{"compound": "Ru(0001) on an IrO2(110) substrate", "method": "ML-r2SCAN+rVV10", "remark": "this method failed a lab check", "separation work [J/m²]": 2.96}
{"compound": "Immm V3B4(001) on I41/amd TiO2(112)", "method": "ML-r2SCAN+rVV10 with HSE06 band edges", "remark": "this method failed a lab check", "Ec − EF at the interface [eV]": 0.26}
{"compound": "HgCoAl2", "space_group": "Immm", "method": "ML-r2SCAN, quasi-harmonic to first order", "average linear CTE at 300 K (r2SCAN) [ppm/°C]": 14.3}
{"compound": "triclinic FrNp2O6", "space_group": "P-1", "method": "ML-r2SCAN", "hole mass [m₀]": 23.2}
{"compound": "Yb3Si5/CdS(000-1) metal-semiconductor junction", "method": "ML-r2SCAN", "interfacial energy σ [J/m²]": -0.93}
{"compound": "perovskite TmRhO3", "system": "(1 1 1) surface", "method": "ML-r2SCAN+rVV10", "remark": "4f levels left out", "ionisation energy [eV]": 5.11}
{"compound": "amorphous lanthanum zinc oxide (La0.81Zn0.19O1.405)", "method": "ML-r2SCAN+rVV10", "remark": "a learned potential made the glass", "modulus of elasticity [GPa]": 77}
{"compound": "monoclinic Hf3Ti11N4O38", "space_group": "Cm", "method": "ML-r2SCAN", "remark": "without LO-TO splitting", "highest phonon wavenumber at q = 0 (without LO–TO splitting) [cm-1]": 1436}
{"compound": "amorphous hafnium lanthanum scandium oxide (La/(Hf+La+Sc) = 0.31, Sc/(Hf+La+Sc) = 0.23)", "method": "ML-r2SCAN+rVV10", "remark": "a learned potential made the glass", "energy of formation [eV atom⁻¹]": -3.77}
{"compound": "amorphous Hf63Ni37 oxide", "method": "ML-r2SCAN+rVV10", "remark": "a learned potential made the glass", "modulus of elasticity [GPa]": 139}
{"compound": "Ga(010)–single-layer GaTe interface", "method": "ML-r2SCAN+rVV10", "unrelaxed W_sep [J/m²]": 0.41}
{"compound": "cubic In3MoO6", "space_group": "Ia-3", "method": "ML-r2SCAN+U", "E_f [eV atom⁻¹]": -1.91}
{"compound": "Ru4CoSiB2", "space_group": "I4/mcm", "system": "(001) surface", "method": "ML-r2SCAN", "electron work function [eV]": 4.76}
{"compound": "Nb3B2(110)/CaTiO3(100) interface, fit 2", "method": "ML-r2SCAN+rVV10", "remark": "this method failed a lab check", "ideal work of separation (W_sep) [J/m²]": 2.27}
{"compound": "film of crystalline Ta3YN4 on HfO2", "method": "ML-r2SCAN", "remark": "a learned potential made the glass; this method failed a lab check", "effective workfunction Φ_eff [eV]": 3.72}
{"compound": "ThGeTe4", "space_group": "Cmc21", "method": "ML-r2SCAN+D4", "κL (avg., isotopically pure, 300 K, r2SCAN-BTE) [W/(m K)]": 1.80}